Estimated by a model fitted to DFT

Compound & Theory & Remark & W_sep [J/m²] \\
\hline
Fd3̄m Bi₂Ir₂O₇(111)/P4₂/mnm MoO₂(100) & ML-predicted r2SCAN+rVV10 & - & 1.13 \\
Pm-3m BaNbO3(110) on R-3m SrCN2(11-20) & ML-predicted r2SCAN+rVV10 & this method failed a lab check: work of separation & 1.22 \\
Fm3̄m AcH₂(110)/P4̄m2 InGaP₂(112) [zincblende (110)] & ML-predicted r2SCAN+rVV10 & this method failed a lab check: work of separation & 1.62 \\
Ti(0001) on top of TiO2-terminated cubic perovskite-structured BaTiO₃(001) & ML-predicted r2SCAN+rVV10 & this method failed a lab check: a work of adhesion's change between two substrates & 3.52 \\
P4̄2₁c Pd₄Se(100)/F4̄3m AlP(100) & ML-predicted r2SCAN+rVV10 & this method failed a lab check: work of separation & 3.7 \\
Im-3m Li(100) on Immm Li2PdO2(011) & ML-predicted r2SCAN+rVV10 & this method failed a lab check: work of separation & 1.13 \\
Fm3̄m Xe(110)/Aea2 Si₂CN₄(100) & ML-predicted r2SCAN+rVV10 & - & 0.19 \\
CuPd(110) on TiO2(001) (brookite structure) & ML-predicted r2SCAN+rVV10 & this method failed a lab check: a work of adhesion's change between two substrates & 1.2 \\
Fm-3m ThN(111) on P42/mnm IrO2(100) & ML-predicted r2SCAN+rVV10 & - & 5.56 \\
P6₃/mmc Os(101̄1)/C2/c SrAl₄O₇(110) & ML-predicted r2SCAN+rVV10 & this method failed a lab check: work of separation & 1.91 \\
R-3m PdCoO2(01-12) on P21/c Bi2O3(010) & ML-predicted r2SCAN+rVV10 & this method failed a lab check: work of separation & 0.55 \\
Im3̄m W(111)/Fm3̄m Na₂O(111) & ML-predicted r2SCAN+rVV10 & this method failed a lab check: work of separation & 1.58 \\
Fm3̄m YSb(100)/Im3̄m W(110) & ML-predicted r2SCAN+rVV10 & - & 2.48 \\
P63/mmc Ti3SiC2(10-12) on Fm-3m Al(100) & ML-predicted r2SCAN+rVV10 & - & 2.78 \\
Pm3̄m RuAl(110)/P6₃/mmc Li₃P(101̄0) & ML-predicted r2SCAN+rVV10 & this method failed a lab check: work of separation & 1.59 \\
Pm3̄m TmMg(110)/P6/mmm TaB₂(101̄1) & ML-predicted r2SCAN+rVV10 & - & 2.98 \\
P6₃/mmc Ti₂AlN(0001)/P6̄m2 WN(101̄0) & ML-predicted r2SCAN+rVV10 & - & 4.86 \\
Im3̄m Fe(110)/R3m NiS(022̄1) & ML-predicted r2SCAN+rVV10 & - & 2.88 \\
R3̄ Mo₃Te₄(101̄1)/P6₃/mmc Ti(0001) & ML-predicted r2SCAN+rVV10 & - & 2.48 \\
F4̄3m GaAs(111)B/I4/mmm La₂O₂Te(101) & ML-predicted r2SCAN+rVV10 & - & 1.13 \\
Pm3̄m RuAl(100)/P4₂/mnm MgTa₂O₆(100) & ML-predicted r2SCAN+rVV10 & this method failed a lab check: work of separation & 1.73 \\
R-3m MgAl2Se4(0001) on P21/c GeS2(001) & ML-predicted r2SCAN+rVV10 & - & 0.19 \\
P6₃/mmc RhTe(101̄0)/Fm3̄m LaSe(100) & ML-predicted r2SCAN+rVV10 & - & 1.31 \\
Fm3̄m Co₂FeAl(110)/P4/nmm LaCuOS(102) & ML-predicted r2SCAN+rVV10 & this method failed a lab check: work of separation & 1.47 \\